Estimated by a model fitted to DFT

monoclinic HfO2 (P21/c), complex of beryllium replacing a hafnium atom and a hafnium vacancy / ML-estimated HSE06 / binding energy (attraction positive) for Be_Hf(-1) + v_Hf(0) → Be_Hf–v_Hf(-1) 1.45 eV
β-Ga2O3, Ba on Ga's site next to Y on Ga's site / estimated HSE06 / complex binding energy with E_F at the conduction band's bottom 0.14 eV
cubic BN, Ti_B-N_i pair / ML-predicted HSE06 / binding energy (positive if they attract) (Ti_B(+1) + N_i(0) → Ti_B–N_i(+1)) 1.17 eV
molybdenite (MoS2) (P63/mmc), Be_Mo-V_S complex / ML-HSE06 / E_B (neutral) 1.69 eV
Si, complex formed by substitutional germanium and vanadium in an interstitial position / ML-predicted hybrid DFT (HSE06) / binding energy for (Ge_Si-vanadium_i) (q = +2) formed from Ge_Si (q = 0) + vanadium_i (q = +2) (positive means attraction) 0.01 eV
alpha-quartz SiO2 (P3221), complex of the Cr_i defect and Cu substituting for Si at nearest-neighbour separation / estimated HSE06 / defect-pair binding energy for Cu_Si(-2) + Cr_i(+1) → Cu_Si–Cr_i(-1) 4.32 eV
wurtzite GaN, manganese on the gallium site paired with a potassium interstitial / ML-estimated HSE06 / binding energy (positive if they attract) (Mn_Ga(+1) + K_i(+1) → Mn_Ga–K_i(+2)) -0.14 eV
Hf0.5Zr0.5O2 in hafnia's polar orthorhombic form, with Hf and Zr in alternate (001) planes, Be substituting for Hf directly beside one Sr atom in place of a host Hf atom / ML-HSE06 / pair binding energy (Be_Hf(-1) + Sr_Hf(0) → Be_Hf–Sr_Hf(-1)) 1.87 eV
2H-WSe2, complex of Li replacing a W atom and Ti at a W site / ML-estimated HSE06 / binding energy (positive if they attract) (between neutral defects) 0.95 eV
crystalline InGaZnO4, with Ga and Zn ordered in rows, B_Ga-K_i complex / ML-predicted HSE06 / equilibrium binding energy at the conduction band's bottom 0.35 eV
4H-SiC (P63mc), interstitial Cl adjacent to interstitial C / ML-estimated HSE06 / binding energy of the complex formed via C_i(0) + Cl_i(+1) → C_i–Cl_i(+1) 1.96 eV
ZB GaAs, first-neighbour pair formed by the Ag_Ga substitutional defect and Sn at a site normally held by Ga / ML-HSE06 / energy lowering upon pairing, Ag_Ga(-2) + Sn_Ga(+1) → Ag_Ga–Sn_Ga(-1) 0.55 eV
C (Fd-3m), B_C-H_i complex / ML-predicted HSE06 / binding energy of the complex formed via B_C(-1) + H_i(0) → B_C–H_i(-1) -0.21 eV
zinc-blende AlAs, Si substituting for Al immediately neighbouring substitutional C on the As site / ML-estimated HSE06 / E_B (neutral) 2.61 eV
bixbyite In2O3, Be_In-O_i complex / ML-HSE06 / energy released by the reaction Be_In(0) + O_i(0) → Be_In–O_i(0) 1.43 eV
wurtzite AlN (P63mc), manganese in place of one aluminum atom beside a Br_N substitution / ML-HSE06 / fixed-charge binding energy (q = +3) -0.62 eV